# Output of a DFT surrogate for known or invented materials (not simulated directly)

With ML-HSE06, we obtain for the (010) surface of Sb2GeO4 (space group Ama2) (from the bulk band edges) an ionization potential of 5.6 eV.

With ML-HSE06, we obtain for a (11-20) slab of tin dioxide (space group P6_222) (from the bulk band edges) an ionization potential of 9.0 eV.

Calculations on a (001) slab of Ga3SbS6 (space group P2_1/m) (from the bulk band edges) with ML-r2SCAN+rVV10 yield an ionization potential of 6.2 eV.

Calculations on a (100) slab of Ruddlesden-Popper NaYTiO4 (space group Pbcm) (from the bulk band edges) with ML-r2SCAN yield an ionization potential of 5.1 eV.

With ML-r2SCAN+U, we obtain for a (10-13) slab of NaNiFeF6 (space group P-31c) (from the bulk band edges) an ionization potential of 8.2 eV.

With ML-r2SCAN+U, we obtain for the (10-10) surface of NiNb2O6 (space group P321) (from the bulk band edges) an ionization potential of 7.6 eV.

Calculations on a (10-10) slab of Gd2TeS2 (space group P-3m1) (from the bulk band edges) with ML-HSE06 yield an ionization potential of 6.0 eV.

Calculations on a (01-12) slab of CsCrF6 (space group R-3) (from the bulk band edges) with ML-r2SCAN yield an ionization potential of 8.2 eV.

With ML-HSE06, we obtain for a (10-10) slab of Sr3Rh(CN)3 (space group P6_3/m) (from the bulk band edges) an ionization potential of 2.6 eV.

With ML-r2SCAN, we obtain for a (10-1) slab of Bi2(TeO3)3 (space group P2_1/c) (from the bulk band edges) an ionization potential of 6.1 eV.

Calculations on a (100) slab of Ca2Mg3Sn5P10 (space group Pna2_1) (from the bulk band edges) with ML-HSE06 yield an ionization potential of 5.2 eV.

With ML-HSE06, we obtain for a (001) slab of C17H12ClN3O5 (space group P-1) (from the bulk band edges) an ionization potential of 6.2 eV.

Calculations on a (001) slab of Li4MgZnO4 (space group Pccm) (from the bulk band edges) with ML-HSE06 yield an ionization potential of 5.8 eV.

With ML-HSE06, we obtain for the (110) surface of CLu2O4 (space group Fd-3m) (from the bulk band edges) an ionization potential of 5.5 eV.

Calculations on a (2-1-14) slab of SrZnSnF6 (space group P312) (from the bulk band edges) with ML-r2SCAN yield an ionization potential of 6.2 eV.

Calculations on the (10-3) surface of ScTiSbO6 (space group P21/c) (from the bulk band edges) with ML-r2SCAN yield an ionization potential of 7.8 eV.

Calculations on the (10-4) surface of LaTlSn3Se5S (space group P21/m) (from the bulk band edges) with ML-HSE06 yield an ionization potential of 4.9 eV.

Calculations on a (010) slab of Mg3PO4 (space group P2/c) (from the bulk band edges) with ML-HSE06 yield an ionization potential of 3.4 eV.

Calculations on a (11-2) slab of Hf2Pt2SnGe (space group Pm) (from the bulk band edges) with ML-r2SCAN yield an ionization potential of 4.6 eV.

Calculations on the (118) surface of BaZn4Se5 (space group P-4m2) (from the bulk band edges) with ML-r2SCAN+rVV10 yield an ionization potential of 5.2 eV.

Calculations on a (001) slab of MgGa3O3(OH)5·H2O (space group P-1) (from the bulk band edges) with ML-r2SCAN+rVV10 yield an ionization potential of 6.8 eV.

Calculations on the (010) surface of TaCd2GaGe3N8 (space group P-1) (from the bulk band edges) with ML-r2SCAN yield an ionization potential of 5.7 eV.

Calculations on a (100) slab of RbCa4Sb3O (space group I4/mcm) (from the bulk band edges) with ML-r2SCAN+rVV10 yield an ionization potential of 2.6 eV.

Calculations on a (111) slab of BGO (bismuth germanate) (from the bulk band edges) with ML-HSE06 yield an ionization potential of 7.2 eV.

With ML-HSE06, we obtain for the (001) surface of SrTi2Ga2O8 (space group Pnma) (from the bulk band edges) an ionization potential of 8.0 eV.

Calculations on a (121) slab of sulfur (space group Pbcn) (from the bulk band edges) with ML-HSE06 yield an ionization potential of 6.3 eV.

Calculations on a (001) slab of SrCd2(BO3)2 (space group I-42m) (from the bulk band edges) with ML-r2SCAN yield an ionization potential of 4.9 eV.

Calculations on a (010) slab of BaCaTiO(SbO4)2 (space group Cmcm) (from the bulk band edges) with ML-HSE06 yield an ionization potential of 6.0 eV.

Calculations on the (100) surface of BaPr2MgO5 (space group Immm) (from the bulk band edges) with ML-r2SCAN+U (remark: 4f levels left out) yield an ionization potential of 4.2 eV.

With ML-HSE06, we obtain for a (010) slab of AgCdF3 (space group Cmcm) (from the bulk band edges) an ionization potential of 7.2 eV.

Calculations on a (10-10) slab of ZrTi2SnO8 (space group P6_3mc) (from the bulk band edges) with ML-r2SCAN yield an ionization potential of 7.6 eV.

Calculations on a (112) slab of Ga16BiAs15 (space group P-4m2) (from the bulk band edges) with ML-HSE06 yield an ionization potential of 5.0 eV.